{"compound": "cubic MgSe(100)/cubic ScAs(100) interface", "method": "ML-r²SCAN+rVV10", "remark": "this method failed a lab check", "work of interfacial separation [J m-2]": 0.80}
{"compound": "trigonal AgZnInF6", "space_group": "P-31c, No. 163", "system": "N substituting for F (N_F)", "method": "ML-HSE", "remark": "further charges may be stable", "(0/+1) CTL above the VBM [eV]": 0.21}